Estimates, from a fitted model

# ML-estimated hardness [GPa]; ML-estimated highest optical phonon frequency [cm⁻¹]; ML-estimated formation enthalpy [eV atom⁻¹]; ML-estimated Debye characteristic temperature [K]; ML-estimated shear modulus G [GPa]
GaNiS: 4.52 360 -0.61 362 48.4
PtCd$_2$: 2.52 160 -0.32 200 28.6
NiFeNb$_2$Sc$_2$: 7.2 300 -0.25 325 46.7
Nb2VO6: 10.5 810 -2.8 573 83
Zn0.048Pd0.912Pt0.02Bi1.02Ag0.03Se0.94S0.02: 2.73 210 -0.38 178 26.1
Ta$_2$Ti: 3.63 240 -0.02 210 40.6
V$_2$Ti: 4.03 300 -0.04 293 31.7
Mg$_{0.1}$Zn$_{0.9}$Se: 1.62 290 -0.9 271 26.6
MnB$_6$: 29.8 1000 -0.21 1155 226
WHgSrI$_2$O$_{10}$: 2.84 890 -1.3 231 23.0
GdSiFe$_2$C: 7.1 670 -0.49 423 85
Y$_{2.92}$Ca$_{0.016}$Ba$_{0.004}$Te$_{1.01}$Se$_{1.73}$S$_{0.32}$: 3.41 280 -1.9 252 33.5
AuTlTb: 2.77 160 -0.68 191 39.3
CaCdC$_2$O$_6$: 3.01 1400 -2.0 442 36.3
Ni$_2$Ge: 3.81 290 -0.31 339 49.1
CoBr4: 0.99 300 -0.44 129 6.9
Ta$_{0.07}$Si$_{0.93}$B: 19.5 810 -0.13 823 126
Pt3N4: 10.6 860 0.37 325 84
MoSnZr$_2$C$_2$: 5.4 630 -0.71 429 98
Im-3m TmScTiNbMo: 3.05 280 -0.10 241 36.7
AsNb4: 7.8 290 -0.37 359 84
Ba$_{0.91}$Sr$_{0.09}$TiO$_3$: 6.9 600 -3.5 417 75
CuBr$_2$O$_6$: 2.30 930 -0.17 239 14.9
Si$_2$P$_2$O: 7.7 790 -1.0 448 32.5